formula; space group; case; functional; remark; result
a-SiO2/(Al,U)O_x/a-HfO2 (Al:U = 50:50 in the interlayer); -; -; ML-DFT-r2SCAN; "a learned potential made the glass; this method failed a lab check; the HfO2 is largely crystalline"; threshold shift -0.010 V
V12Ga13Fe36Si3Ge2; Amm2; -; ML-DFT-HSE06; -; estimated band gap 0.00 eV
Cs2Cd2Te3; C2/c, No. 15; single Cs ↔ Te site swap, charge: 0; ML-r2SCAN+rVV10; -; energy to exchange two nearby atoms 2.90 eV
Zn3Cd3Fe6Pt4; P-4, No. 81; (0 0 1) surface; ML-DFT-r2SCAN; -; adsorption energy of N by r2SCAN 1.06 eV
Sr2Al2Zn2HgSe8; Cm, No. 8; (0 1 0) surface; ML-DFT-r2SCAN; -; ionization energy 5.66 eV
MgSi2Y; Fm-3m; (110) surface; an ML model of the study of adsorption in HSE06+D4 (starting from r2SCAN+rVV10's structures); -; adsorption energy of O by HSE06+D4 -1.99 eV
Ba2YBiS5; Cmc2_1, No. 36; -; ML-DFT-HSE06; -; electronic permittivity 6.20
Ga4AsP3; P-43m, No. 215; hydrogen interstitial (H_i), in the growth regime where the defect forms most readily; ML-r2SCAN with HSE06 band edges; further charges may be stable; formation energy with Fermi level in mid gap 2.23 eV
CaYCuSe3; Cmcm, No. 63; selenium-on-yttrium antisite (SeY); ML-r2SCAN+rVV10 with HSE06 band edges; further charges may be stable; transition level above valence band (0/-1) 0.73 eV
a-Nb0.39As0.31Se0.16In0.14; -; -; ML-r2SCAN+rVV10; a learned potential made the glass; Young's modulus 70 GPa
RuZn3 on GaN(000-1); -; -; ML-r2SCAN with HSE06 band edges; this method failed a lab check; electron barrier 1.70 eV
germanium(II) selenide; R-3m, No. 166; -; ML-DFT-r2SCAN; -; estimated band gap 0.06 eV
InIrO; P1, No. 1; -; ML-DFT-r2SCAN; -; plasma frequency 2.97 eV
Tb2SnI2; P-3m1, No. 164; -; ML-HSE06+D3; 4f levels left out; estimated band gap 0.20 eV
amorphous N64Si36 oxynitride with 32% N; -; -; ML-r2SCAN+rVV10; a learned potential made the glass; density 2.97 g/cm³
NaGeVO5; P2_1/c, No. 14; (1 1 -1) surface; ML-r2SCAN+rVV10; -; surface energy 0.88 J/m²